Estimates for ideal, clean interfaces

[ML-r2SCAN+rVV10] YSi(001)/Na2PtO2(011) interface (remark: this method failed a lab check: work of separation): work of separation = 1.45 J/m²
[ML-r2SCAN+rVV10] Ag(111) on a Ta2C(01−12) (anti-CdI2 type) substrate (remark: this method has passed no lab check, and failed one on pairs that react): work of separation = 2.46 J/m²
[ML-r2SCAN+rVV10] BaWO4(001)/PrScO3(001) interface: work of separation = 1.14 J/m²
[ML-r2SCAN+rVV10] Ni(111) on a SiO2(100) (rutile structure) substrate (remark: this method failed a lab check: a work of adhesion's change between two substrates): work of separation = 0.59 J/m²
[ML-r2SCAN+rVV10] Nb3B4(001)/MgSiN2(010) interface (remark: this method failed a lab check: work of separation): work of separation = 2.52 J/m²
[ML-r2SCAN+rVV10] BaS3(100)/Rb2SnCl6(110) interface: work of separation = 0.25 J/m²
[ML-r2SCAN+rVV10] Pm-3m TiRu(110) on P2/c Lu2WO6(001) (remark: this method failed a lab check: work of separation): work of separation = 2.87 J/m²
[ML-r2SCAN+rVV10] InF3(01-12)/ThO2(110) interface: work of separation = 0.85 J/m²
[ML-r2SCAN+rVV10] PtCoO2(01-12)/LiZnN(110) interface (remark: this method failed a lab check: work of separation): work of separation = 1.22 J/m²
[ML-r2SCAN+rVV10] P-62m NaO(0001) on Fd-3m ZnGa2O4(111): work of separation = 2.15 J/m²
[ML-r2SCAN+rVV10] KTbS2(10-14)/InGaP2(100) [zincblende (110)] interface: work of separation = 0.61 J/m²
[ML-r2SCAN+rVV10] CuPd(110) on a TaN(10−10) (tungsten carbide structure) substrate (remark: this method has passed no lab check, and failed one on pairs that react): work of separation = 2.13 J/m²